Estimates, from a fitted model

ML-estimated mean atomic volume [Å³ per atom]
Mo0.98W0.02N0.98 is 10.00
YFe4Au3O12 is 10.96
Sb2H4RuF16 [P-1, no. 2] is 12.75
Ga$_{3}$Si$_{3}$Fe$_{2}$H$_{3}$O$_{14}$ is 10.33
TlF$_{2}$Br$_{2}$O [Cmcm] is 21.6
Cs$_{2}$K$_{0.95}$In$_{0.05}$AgF$_{6}$ is 19.38
Pd$_{2}$YV is 17.53
CrGe$_{2}$ is 14.39